Surrogate-model predictions

surrogate r2SCAN+rVV10 predicts that Ti5Se4 (100)/strontium titanate (110) (remark: this method failed a lab check: work of separation) has an ideal work of separation (W_sep) of 0.65 J/m2.
surrogate r2SCAN+rVV10 gives Bi2TeO6 (010)/Bi2OS2 (001) an ideal work of separation (W_sep) of 0.77 J/m2.
surrogate r2SCAN+rVV10 predicts that Pm-3n Mo3Ge(111) on Pmn21 Cu2ZnSiS4(010) (remark: this method failed a lab check: work of separation) has an ideal work of separation (W_sep) of 2.14 J/m2.
surrogate r2SCAN+rVV10 gives the CuPd (110)–W-ended tungsten carbide-structured tungsten carbide (0001) interface (remark: this method has passed no lab check, and failed one on pairs that react) a separation work of 4.57 J/m2.
surrogate r2SCAN+rVV10 predicts that cubic cadmium sulfide (111)A/cubic copper(I) iodide (111)B has an ideal work of separation (W_sep) of 0.9 J/m2.
surrogate r2SCAN+rVV10 gives lead sulfide (110)/Th2N2Te (103) an ideal work of separation (W_sep) of 0.68 J/m2.
surrogate r2SCAN+rVV10 gives Co2MnGe (111)/RbNdO2 (10-14) (remark: this method failed a lab check: work of separation) an ideal work of separation (W_sep) of 1.46 J/m2.
surrogate r2SCAN+rVV10 predicts that TiW (100) [bcc (100)]/yttrium oxyfluoride (0001) (remark: this method failed a lab check: work of separation) has an ideal work of separation (W_sep) of 1.05 J/m2.